Surrogate-model predictions

| formula | space group | case | functional | remark | result |
|---|---|---|---|---|---|
| HfO2 | Pca21 | As_O-In_Hf pair | ML-estimated HSE06 | shallow levels aren't counted | ε(0/-2) above the valence band maximum 2.73 eV |
| zinc-blende CdTe | - | Cd monovacancy directly beside C on the Te sublattice | estimated HSE06 | shallow levels aren't counted | +2/0 thermodynamic level (from VBM) 0.18 eV |
| beta-Ga2O3 | C2/m | vacant Ga site directly beside a single Li interstitial | estimated HSE06 | - | binding energy (positive if they attract) (v_Ga(-1) + Li_i(+1) → v_Ga–Li_i(0)) 1.69 eV |
| zinc-blende SiC | - | C on the Si sublattice directly beside Ag occupying one C site | ML-HSE06 | shallow levels aren't counted | transition level below conduction band (+1/0) 1.38 eV |
| wurtzite GaN | P63mc | Al in place of one Ga atom next to Ta replacing a Ga atom | estimated HSE06 | - | binding energy of the pair in charge state +1 0.03 eV |
| rutile SnO2 | P42/mnm | Cd on Sn's site next to interstitial Cl | ML-estimated HSE06 | - | binding energy (Fermi level at mid-gap) 1.45 eV |
| α-Al2O3 | R-3c | nearest-neighbor pair of a Cr_i interstitial and Mo replacing an Al atom | estimated HSE06 | shallow levels aren't counted | +6/+5 thermodynamic level (from VBM) 0.69 eV |
| zinc-blende InP | - | Sb on the In sublattice paired with a single Cl interstitial at nearest-neighbour distance | ML-predicted HSE06 | - | energy released by the reaction Sb_In(+1) + Cl_i(-1) → Sb_In–Cl_i(0) 0.57 eV |
| baddeleyite (ZrO2) | - | complex of a single Te atom replacing O and an empty O lattice site at nearest-neighbour separation | ML-predicted HSE06 | - | association energy for Te_O(0) + v_O(+2) → Te_O–v_O(+2) 1.54 eV |
| HfZrO4 | Pc | extra, interstitial F atom beside As at a Hf site, an ordered alloy | surrogate HSE06 | - | binding energy (positive if they attract) (As_Hf(-3) + F_i(-1) → As_Hf–F_i(-4)) 0.18 eV |
| SiGe | F-43m | Ni migration by the interstitial mechanism, ordered zinc-blende, charge 0 | ML-predicted r2SCAN | - | diffusion barrier 0.46 eV |
| zinc-blende GaAs | F-43m | Y_Ga-V_As complex | ML-predicted HSE06 | shallow levels aren't counted | thermodynamic -1/-2 level above the valence band 1.33 eV |
| diamond cubic Si | - | C_i-Ni_i complex | ML-HSE06 | - | binding energy in the neutral charge state 0.88 eV |
| β-Si3N4 | - | Ti on Si's site next to Zr on Si's site | ML-estimated HSE06 | - | fixed-charge binding energy for Ti_Si(-1) + Zr_Si(-1) → Ti_Si–Zr_Si(-2) -0.01 eV |
| bixbyite In2O3 | - | -4 state of vacancy-mediated Fe_In (V_In partner) | ML-estimated r2SCAN | - | migration enthalpy 1.88 eV |
| wurtzite AlN | - | nearest-neighbour pair of the Fe-on-Al substitution and a single B atom replacing Al | surrogate HSE06 | - | stabilization energy of the pair in B_Al(+1) + Fe_Al(0) → B_Al–Fe_Al(+1) 0.32 eV |
| diamond-cubic Ge | Fd-3m | In_Ge-Zn_Ge pair | ML-HSE06 | - | neutral-state association energy 0.06 eV |
| bulk 2H-WS2 | - | complex of an As_S substitution and a missing S atom | ML-estimated HSE06 | shallow levels aren't counted | (0/-1) level measured from the valence band maximum 0.48 eV |
| diamond | - | La_C substitutional defect as a nearest neighbour of Te substituting for C | ML-estimated HSE06 | shallow levels aren't counted | +3/+2 level, VBM-referenced 0.67 eV |
| h-BN | P63/mmc | Si substituting for N and a single C atom replacing N on neighbouring sites | ML-predicted HSE06 | shallow levels aren't counted | ε(0/-2) − E_V 4.11 eV |
| zinc-blende ZnSe | F-43m | Ge_Zn-V_Zn pair | surrogate HSE06 | - | neutral binding energy 3.24 eV |
| InGaZnO4 | P2/m | Hf_Ga-Be_i pair, an ordered alloy | surrogate HSE06 | - | equilibrium binding energy at the valence band's top -0.56 eV |
| bixbyite Sc2O3 | - | Sb at a site normally held by Sc immediately neighbouring a single S atom replacing O | ML-estimated HSE06 | - | binding energy (attraction positive) for S_O(+2) + Sb_Sc(+2) → S_O–Sb_Sc(+4) -0.8 eV |
| hafnon (HfSiO4) | - | substitutional La on the Si site in the first coordination shell of the Y-on-Hf substitution | surrogate HSE06 | shallow levels aren't counted | position of the -1/-2 level above the VBM 1.87 eV |
| zinc-blende GaP | F-43m | single Na interstitial immediately neighbouring the V_P defect | estimated HSE06 | - | equilibrium binding energy at the valence band's top -0.15 eV |
| hexagonal La2O3 | - | interstitial Cl atom next to Sn at a site normally held by La | ML-predicted HSE06 | - | binding energy with the Fermi level at the conduction band's bottom 0.28 eV |
| rutile GeO2 | - | Ta_Ge-Cu_i pair | ML-predicted HSE06 | - | neutral-state association energy 0.55 eV |
| orthorhombic Si2N2O | - | single N vacancy directly beside an interstitial H atom | estimated HSE06 | shallow levels aren't counted | ε(0/-2) referenced to the valence band edge 5.37 eV |